ML estimates.

crystal  space group  functional  plasma frequency [eV]
Cu₅Sn₂  R-3m  ML-r2SCAN meta-GGA  7.84
CuCr₅S₈  I-4m2  ML-r2SCAN meta-GGA  1.31
La₂PtZn  P2₁/m  ML-r2SCAN meta-GGA  3.20
ScNb6Zn2Si5Au  Cmmm  ML-r2SCAN meta-GGA  2.57
UCr₄C₄  I4/m  ML-r2SCAN meta-GGA  1.85
Nb3Mo2Ge3C  P63/mcm  ML-r2SCAN meta-GGA  3.08
SrLa₅In₆  P312  ML-r2SCAN meta-GGA  2.67
BaSr₂Ir₃O₁₂  R3m  ML-r2SCAN meta-GGA  1.11
MgCoRuO₆  P-31c  ML-r2SCAN+U  1.17
WReFeB₆  Pnma  ML-r2SCAN meta-GGA  2.75
Sc₂Ru₄SnSi₃  P-4m2  ML-r2SCAN meta-GGA  3.57
Sc₄COS₂  P2/m  ML-r2SCAN meta-GGA  3.90